Machine-learning estimates, not calculations

## zinc-blende aluminium arsenide, selenium diffusing interstitially, neutral
ML-HSE06 results
migration barrier: 1.21 eV

## diamond-cubic elemental silicon, lutetium diffusing interstitially, +3 charge state
ML-r2SCAN results
migration barrier: 1.42 eV

## rutile titanium(IV) oxide, selenium diffusing interstitially, neutral
ML-HSE06 results
migration barrier: 0.98 eV

## SiC [P63mc], Ca migration by the vacancy mechanism, 4H, on Si's site, paired with a vacancy of Si, charge -4
surrogate r2SCAN results
migration barrier: 3.73 eV

## GeO2 [P42/mnm], As migration by the interstitial mechanism, rutile, charge +1
ML-r2SCAN results
migration barrier: 0.99 eV

## ZrN [Fm-3m], Sn migration by the vacancy mechanism, rock-salt, on N's site, paired with a vacancy of N
ML-predicted r2SCAN results
migration barrier: 4.7 eV

## zinc-blende ZnSe, tin diffusing interstitially, +2 charge state
ML-HSE06 results
migration barrier: 1.04 eV

## zircon-type ZrSiO4, carbon diffusing interstitially, -2 charge state
estimated r2SCAN results
migration barrier: 1.22 eV

## HfSiO4 [I41/amd], Mo migration by the interstitial mechanism, zircon-type, charge +1
ML-estimated r2SCAN results
migration barrier: 1.02 eV

## zinc-blende cadmium(II) telluride, diffusion of the Se_Te-V_Te complex, +2 charge state
surrogate r2SCAN results
migration barrier: 1.22 eV

## wurtzite zinc monoxide, diffusion of the As_Zn-V_Zn complex, +1 charge state
ML-predicted r2SCAN results
migration barrier: 2.24 eV

## β-gallium sesquioxide, tantalum diffusing interstitially, +1 charge state
ML-estimated r2SCAN results
migration barrier: 1.17 eV

## bixbyite diindium trioxide, silicon diffusing interstitially, +2 charge state
surrogate HSE06 results
migration barrier: 1.69 eV

## ZrO2 [P42/nmc], Sb migration by the interstitial mechanism, tetragonal, charge +5
ML-estimated HSE06 results
migration barrier: 2.91 eV

## rhombohedral lanthanum aluminium oxide, tantalum diffusing interstitially, neutral
ML-predicted r2SCAN results
migration barrier: 1.54 eV